Estimated by a model fitted to DFT

Compound & Theory & Remark & Work of separation [J/m²] \\
\hline
V3B4(001) [Immm] deposited on CuBSe2(103) [I-42d] & surrogate r2SCAN+rVV10 & this method failed a lab check: work of separation & 2.4 \\
As(0001) [R-3m] deposited on RbTmO2(10-14) [R-3m] & surrogate r2SCAN+rVV10 & this method failed a lab check: work of separation & 0.4 \\
Si3N4(0001) [P6_3/m] deposited on SrMg2As2(0001) [P-3m1] & surrogate r2SCAN+rVV10 & - & 2.5 \\
Ag2F(10-10) [P-3m1] deposited on MoO2(100) [P4_2/mnm] & surrogate r2SCAN+rVV10 & - & 0.8 \\
Ta2GaC(0001) [P6_3/mmc] deposited on PbBrF(001) [P4/nmm] & surrogate r2SCAN+rVV10 & this method failed a lab check: work of separation & 1.1 \\
Ca(100) [Fm-3m] deposited on CaF2(110) [Fm-3m] & surrogate r2SCAN+rVV10 & this method failed a lab check: work of separation & 0.6 \\
BiOCl(001) [P4/nmm] deposited on RbBr(100) [Fm-3m] & surrogate r2SCAN+rVV10 & - & 0.2 \\
Ru(0001) [P6_3/mmc] deposited on Co2AlSi2(0001) [P-3m1] & surrogate r2SCAN+rVV10 & - & 4.3 \\
Al(111) [Fm-3m] deposited on Th3N4(0001) [R-3m] & surrogate r2SCAN+rVV10 & this method failed a lab check: work of separation & 1.4 \\
Lu(10-11) [P6_3/mmc] deposited on CaBr2(100) [Pnnm] & surrogate r2SCAN+rVV10 & this method failed a lab check: work of separation & 0.8 \\
P63/mcm Ta5N6(10-10) on Fd-3m LaRu2(100) & surrogate r2SCAN+rVV10 & - & 4.1 \\
anti-CdI2-structured Ta2C(0001) covered by Al(111) & surrogate r2SCAN+rVV10 & this method has passed no lab check, and failed one on pairs that react & 4 \\
Pm-3m KMgF3(100) on Cmce Ba2PdF6(100) & surrogate r2SCAN+rVV10 & - & 1 \\
Ta2N(11-2-1) [P-31m] deposited on BaSiO3(001) [P2_12_12_1] & surrogate r2SCAN+rVV10 & this method failed a lab check: work of separation & 1.4 \\
SiO2(101) (α-cristobalite type) covered by Zn(0001) & surrogate r2SCAN+rVV10 & this method failed a lab check: a work of adhesion's change between two substrates & 0.2 \\
MoN(10-10) [P6_3mc] deposited on Ir3Ge7(100) [Im-3m] & surrogate r2SCAN+rVV10 & - & 2.2 \\
TiRu(100) [Pm-3m] deposited on TiW(110) [Fd-3m] [bcc (110)] & surrogate r2SCAN+rVV10 & - & 5.1 \\
Sn(110) [I4_1/amd] deposited on In4Sn3O12(001) [P-1] & surrogate r2SCAN+rVV10 & this method failed a lab check: work of separation & 1.4 \\
SmRh(110) [Pm-3m] deposited on Ca3SiO(001) [Pnma] & surrogate r2SCAN+rVV10 & this method failed a lab check: work of separation & 1.3 \\
Fe(110) on V-ended V3Si(001) (A15 structure) & surrogate r2SCAN+rVV10 & this method has passed no lab check, and failed one on pairs that react & 4.9 \\
RbO(011) [Immm] deposited on ZrO2(110) [Fm-3m] & surrogate r2SCAN+rVV10 & - & 0.5 \\
CoGe(110) [C2/m] deposited on TiAl(101) [P4/mmm] & surrogate r2SCAN+rVV10 & - & 3.9 \\
Ti(10-11) [P6_3/mmc] deposited on FeB(210) [Pnma] & surrogate r2SCAN+rVV10 & - & 4.4 \\
NbGe2(0001) [P6_222] deposited on TlBiS2(0001) [R-3m] & surrogate r2SCAN+rVV10 & this method failed a lab check: work of separation & 0.6 \\